Surrogate-model predictions

Formula  Space group  System  Theory  Remark  Result
bixbyite In2O3  -  Al–S complex (Al_In–S_O)  estimated HSE06 hybrid DFT  -  pairing energy ((Al_In-S_O)•• formed from Al_In× + S_O••, positive if bound) 0.76 eV
baddeleyite (ZrO2)  -  W–Y complex (W_Zr–Y_Zr)  ML-estimated HSE06 hybrid DFT  -  pairing energy ((W_Zr-Y_Zr)• formed from W_Zr•• + Y_Zr′, positive if bound) 0.58 eV
monoclinic HfO2  -  In_i diffusion, q = +1  ML-r2SCAN meta-GGA  -  migration barrier 2.22 eV
diamond cubic Si  Fd-3m  Mg on Si's site next to interstitial Be  ML-estimated HSE06 hybrid DFT  -  pairing energy ((Mg_Si-Be_i)× formed from Mg_Si′′ + Be_i••, positive if bound) 2.43 eV
alpha-GaN  -  In–C complex (In_Ga–C_i)  estimated HSE06 hybrid DFT  -  pairing energy ((In_Ga-C_i)× formed from In_Ga× + C_i×, positive if bound) 0.06 eV
2H-AlN  -  Br–Li complex (Br_N–Li_i)  ML-predicted HSE06 hybrid DFT  -  pairing energy ((Br_N-Li_i)• formed from Br_N× + Li_i•, positive if bound) 0.51 eV
4H-SiC  #186  F–Li complex (F_C–Li_i)  ML-HSE06 hybrid DFT  shallow levels aren't counted  (2+/+) defect level above the top of the valence band 2.01 eV
ordered ferroelectric Hf0.5Zr0.5O2  -  Te_i diffusion, q = +2  ML-estimated r2SCAN meta-GGA  -  migration barrier 1.58 eV
zinc-blende CdTe  -  Bi_i diffusion, q = +2  surrogate HSE06 hybrid DFT  -  migration barrier 1 eV
theta-Al2O3  -  Ti–Mn complex (Ti_Al–Mn_i)  ML-HSE06 hybrid DFT  -  pairing energy (E_F at the CBM, positive if bound) 0.63 eV
zircon-type HfSiO4  -  Mn–Nb complex (Mn_Hf–Nb_Hf)  estimated HSE06 hybrid DFT  shallow levels aren't counted  acceptor ionization energy (0/-) 3.52 eV
beta-Ga2O3  #12  S–K complex (S_O–K_i)  ML-predicted HSE06 hybrid DFT  shallow levels aren't counted  (5+/3+) defect level above the top of the valence band 0.87 eV